This document contains no calculations or measurements, only machine-learned estimates of what each named method would give. Some random noise has been added.

With exchange and correlation described by surrogate HSE06, the incremental binding energy (separate cluster and interstitial minus the combined complex, all neutral) for an interstitial Pt atom trapped by the vacancy-dopant cluster N4V in Si is about 0.48 eV.
For a system consisting of a complex of interstitial N and one B atom in an interstitial position at nearest-neighbour separation in germanium, the surrogate HSE06 defect-pair binding energy (all species neutral, positive for attraction) is 3.04 eV.
In the case of silicon with an extra Ag atom between lattice sites sitting right next to substitutional Ru, the pairing energy (isolated neutral defects minus neutral pair, positive if bound) from surrogate HSE06 is 2.59 eV.
Applied to the Sr-on-Si substitution and an extra Ta atom between lattice sites side by side in Si, surrogate HSE06 gives the binding energy (separated minus paired, all defects neutral) as 2.19 eV.
The surrogate HSE06 prediction for the defect-defect binding energy of a pair of adjacent defects in Ge (Fd-3m) comprising substitutional Ti on the Ge site and Ca substituting for Ge (remark: all defects neutral) is 2.2 eV.
Our surrogate HSE06 estimate of the defect binding energy (pair and separate parts all uncharged, positive means bound) for Zr at an interstitial site directly beside an interstitial Pd atom in SiGe, ordered as zinc blende (the real alloy is random) is 0.7 eV.
Surrogate HSE06 puts the interstitial trapping energy (energy before capture minus energy after, neutral charge states throughout) for an interstitial Fe atom held at a complex of one vacancy and three Ga on adjoining lattice sites in Ge (Fd-3m) at 2.6 eV.
Q: What is the surrogate HSE06 defect-pair binding energy (all species neutral, positive for attraction) for Pd on a host lattice site and Mn at a site normally held by Ge on neighbouring sites in Ge? A: 0.5 eV.
We report the surrogate HSE06 binding energy (energy released when two neutral defects form a neutral pair) for Cu on the Si sublattice immediately neighbouring Ba on the Ge sublattice in SiGe, ordered as zinc blende (the real alloy is random) as 1.9 eV.
Turning to the 1NN complex of the Sc-on-Ge substitution with Sr at a site normally held by Ge in SiGe (F-43m), the surrogate HSE06 neutral-pair binding energy (positive when the pair is more stable than its separate neutral parts) amounts to about 1.2 eV.
Evaluating the trapping energy (energy released when the neutral cluster binds one more neutral interstitial) for the defect in Si (Fd-3m) made by adding the S_i defect to the vacancy-centred SnV cluster with surrogate HSE06 gives 4.0 eV.
The surrogate HSE06 number for the incremental binding energy (separate cluster and interstitial minus the combined complex, all neutral) of a cluster of four Ga substituted next to a vacancy in germanium after capturing the Zn_i defect is about 2.7 eV.
The surrogate HSE06 functional places the interstitial trapping energy for the defect in silicon made by adding Sc at an interstitial site to a vacancy whose nearest neighbours include one As (remark: all defects neutral) at 3.5 eV.
